{"compound": "amorphous SiO2/HfO2 interface modified by an oxide layer of 75 at.% Pm and 25 at.% Mo on a cation basis", "method": "ML-r2SCAN meta-GGA", "remark": "a learned potential made the glass; this method failed a lab check; the HfO2 is largely crystalline", "threshold voltage shift ΔV_th [V]": -0.423}
{"compound": "LaAgTa2O7 (lanthanum silver tantalum oxide)", "space_group": "Imma, #74", "method": "ML-HSE06, on the structure from r2SCAN", "high-frequency relative permittivity": 4.65}
{"compound": "TbPtIn intermetallic", "space_group": "P-62m, #189", "system": "(11-21)-oriented surface", "method": "ML-RPBE", "RPBE adsorption energy of CO [eV]": -1.01}
{"compound": "RbLuS2 (rubidium lutetium sulfide)", "space_group": "R-3m, #166", "method": "ML-r2SCAN+rVV10", "bulk modulus B_0 [GPa]": 51.0}
{"compound": "amorphous zirconium silicon yttrium hafnium oxynitride (Si/(Zr+Si+Y+Hf) = 0.13, Y/(Zr+Si+Y+Hf) = 0.1, Hf/(Zr+Si+Y+Hf) = 0.08, N/(N+O) = 0.32)", "method": "ML-r2SCAN+rVV10", "remark": "a learned potential made the glass", "formation energy [eV per atom]": -2.93}
{"compound": "K7AsP4", "space_group": "C2/m, #12", "system": "V_P", "method": "ML-HSE06 hybrid DFT", "remark": "further charges may be stable", "ε(0/+) − E_v [eV]": 1.00}
{"compound": "Hf9ZnAl2 intermetallic", "space_group": "P4/mmm, #123", "method": "ML-r2SCAN meta-GGA", "heat of formation [eV per atom]": -0.18}
{"compound": "C15H13N3(111)", "space_group": "P-1, #2", "method": "ML-r2SCAN meta-GGA", "ionization potential [eV]": 5.15}
{"compound": "GePN3", "space_group": "P21", "method": "ML-r2SCAN meta-GGA", "bulk modulus B_0 [GPa]": 121}
{"compound": "Mn2Pd7Zn3 intermetallic", "space_group": "Fmmm, #69", "system": "V_Mn^{0}, Mn-rich regime", "method": "ML-r2SCAN meta-GGA", "defect formation energy [eV]": 1.87}
{"compound": "FrAgNpTe3 (francium silver neptunium telluride)", "space_group": "Cmcm, #63", "method": "ML-r2SCAN+rVV10", "heat of formation [eV per atom]": -1.02}
{"compound": "a-Al0.46Ba0.35Si0.19O1.42", "method": "ML-r2SCAN with HSE06's shift", "remark": "a learned potential made the glass; this method failed a lab check", "estimated Tauc bandgap E_g [eV]": 5.56}
{"compound": "amorphous Sr0.8In0.2O1.1 on GaN", "method": "ML-r2SCAN with hybrid band edges", "remark": "a learned potential made the glass; this method failed a lab check", "ΔE_c (Sr0.8In0.2O1.1 relative to GaN) [eV]": 0.47}
{"compound": "InCuAuSeF7", "space_group": "P21/m, #11", "system": "V_F", "method": "ML-r2SCAN with HSE06 band edges", "remark": "further charges may be stable", "ε(0/+) − E_v [eV]": 1.01}
{"compound": "amorphous SiO2/HfO2 interface modified by an oxide layer of 75 at.% Ge and 25 at.% Ca on a cation basis", "method": "ML-r2SCAN meta-GGA", "remark": "a learned potential made the glass; this method failed a lab check; the HfO2 is largely crystalline", "threshold voltage shift ΔV_th [V]": -0.295}
{"compound": "RbHSO4", "space_group": "P21/c", "method": "ML-HSE06 hybrid DFT", "estimated band-gap energy [eV]": 7.47}
{"compound": "HgZn3O4 (mercury zinc oxide)", "space_group": "Pmn21, #31", "method": "ML-HSE06 hybrid DFT", "high-frequency relative permittivity": 4.83}
{"compound": "P63mc ZnO(11-20)/Cmc21 Ca3Ti2O7(100) interface", "method": "ML-r2SCAN+rVV10 with HSE06 band edges", "valence band offset E_v(ZnO) − E_v(Ca3Ti2O7) [eV]": 0.94}
{"compound": "film of Ir(001) on TaN-terminated Ta2N(11−21)", "method": "ML-r2SCAN+rVV10", "remark": "this method failed a lab check", "W_sep [J/m^2]": 5.65}
{"compound": "SrCuGa3", "space_group": "I4mm", "method": "ML-r2SCAN meta-GGA", "modulus of elasticity in shear [GPa]": 38.0}
{"compound": "MnCoAl intermetallic", "space_group": "P-3m1, #164", "method": "ML-r2SCAN meta-GGA", "room-temperature resistivity [uOhm cm]": 21.8}
{"compound": "a-Co0.3Si0.23C0.2N0.27 (mass density 2.728 g cm⁻³)", "method": "ML-r2SCAN+rVV10", "remark": "a learned potential made the glass", "formation energy [eV per atom]": -0.16}
{"compound": "GeB5As4", "space_group": "Pmn21", "method": "ML-r2SCAN+rVV10", "modulus of elasticity in shear [GPa]": 111}
{"compound": "Ca3LaO4", "space_group": "Pmm2", "system": "(100) surface", "method": "ML-r2SCAN meta-GGA", "surface energy γ [J/m^2]": 0.72}